ML estimates for materials that may not exist (not calculations).

With ML-r2SCAN meta-GGA, we obtain for ZrNi2Si2 on ZnS(001) a γ_int of 0.70 J m⁻².

Calculations on the (110) surface of Be3WN4 [Pmn21] with ML-r2SCAN meta-GGA yield a surface energy γ of 1.02 J m⁻².

Calculations on TlZn₁₄AgB₂S₁₉ [#11] with ML-r2SCAN meta-GGA yield an estimated bandgap of 0.94 eV.

Calculations on a C vacancy in C₇H₆MnN₄O₂ [#14] (in the growth limit that most favours this defect) with ML-r2SCAN with HSE06 band edges (remark: further charges may be stable) yield a defect formation enthalpy with the Fermi energy at midgap of 0.95 eV.